Estimated by a model fitted to DFT

sapphire (aluminum oxide), complex of a B atom occupying an Al lattice site and interstitial F / ML-estimated HSE06 hybrid DFT / complex binding energy for (B(Al)–F(i))^{+} from B(Al)^{+} + F(i)^{0} (> 0 is attractive) 1.24 eV
diamond (carbon), complex of interstitial Li and interstitial Li / ML-HSE06 hybrid DFT / complex binding energy for neutral pair from neutral constituents (> 0 is attractive) 3.14 eV
zinc-blende GaAs in F-43m, F on As's site next to Si on Ga's site / surrogate HSE06 hybrid DFT / complex binding energy for neutral pair from neutral constituents (> 0 is attractive) 0.77 eV
3C-gallium phosphide, complex of a Cl atom occupying a P lattice site and a N atom occupying a P lattice site / ML-HSE06 hybrid DFT / complex binding energy for (Cl(P)–N(P))^{+} from Cl(P)^{+} + N(P)^{0} (> 0 is attractive) 0.23 eV
bixbyite indium(III) oxide, complex of a Mn atom occupying an In lattice site and interstitial H / ML-HSE06 hybrid DFT / complex binding energy for (Mn(In)–H(i))^{3+} from Mn(In)^{2+} + H(i)^{+} (> 0 is attractive) -0.61 eV
hexagonal gallium nitride, complex of a K atom occupying a Ga lattice site and interstitial Cl / estimated HSE06 hybrid DFT / complex binding energy for Fermi level at the valence band maximum (> 0 is attractive) 0.68 eV
hafnium silicate (HfSiO4) in I4_1/amd, No. 141, complex of interstitial F and interstitial Ni / estimated HSE06 hybrid DFT / complex binding energy for (F(i)–Ni(i))^{-} from F(i)^{-} + Ni(i)^{0} (> 0 is attractive) 0.41 eV
zinc-blende silicon carbide, complex of a Ge atom occupying a C lattice site and interstitial H / estimated HSE06 hybrid DFT / complex binding energy for (Ge(C)–H(i))^{-} from Ge(C)^{0} + H(i)^{-} (> 0 is attractive) 0.13 eV
h-boron nitride, complex of a B antisite on the N site and a Ga atom occupying a N lattice site / ML-HSE06 hybrid DFT / complex binding energy for Fermi level at the conduction band minimum (> 0 is attractive) -1.03 eV
m-hafnia, complex of a F atom occupying an O lattice site and a La atom occupying a Hf lattice site / ML-HSE06 hybrid DFT / complex binding energy for (F(O)–La(Hf))^{2+} from F(O)^{+} + La(Hf)^{+} (> 0 is attractive) 0.18 eV
ordered Hf0.5Zr0.5O2 in Pc, No. 7, complex of a Be atom occupying a Hf lattice site and an Y atom occupying a Zr lattice site, alloy with ordered site occupancy / surrogate HSE06 hybrid DFT / complex binding energy for (Be(Hf)–Y(Zr))^{+} from Be(Hf)^{+} + Y(Zr)^{0} (> 0 is attractive) 1.4 eV
2H-molybdenum disulphide, complex of a Re atom occupying a Mo lattice site and interstitial Mn / estimated HSE06 hybrid DFT / complex binding energy for (Re(Mo)–Mn(i))^{2+} from Re(Mo)^{+} + Mn(i)^{+} (> 0 is attractive) 0.04 eV
c-silicon, complex of a Si interstitial and a Si interstitial / surrogate HSE06 hybrid DFT / complex binding energy for (Si(i)–Si(i))^{0} from Si(i)^{0} + Si(i)^{0} (> 0 is attractive) 3.64 eV
wurtzite AlN in P63mc, Li on Al's site next to Mn on Al's site / ML-estimated HSE06 hybrid DFT / complex binding energy for (Li(Al)–Mn(Al))^{+} from Li(Al)^{0} + Mn(Al)^{+} (> 0 is attractive) 1.03 eV
germanium-I, complex of P on a lattice site and S on a lattice site / surrogate HSE06 hybrid DFT / complex binding energy for (P(Ge)–S(Ge))^{-} from P(Ge)^{+} + S(Ge)^{0} + 2 e⁻ (> 0 is attractive) 0.94 eV
alpha-quartz SiO2 in P3221, Cd on Si's site next to Zn on Si's site / ML-estimated HSE06 hybrid DFT / complex binding energy for (Cd(Si)–Zn(Si))^{+} from Cd(Si)^{+} + Zn(Si)^{0} (> 0 is attractive) 1.81 eV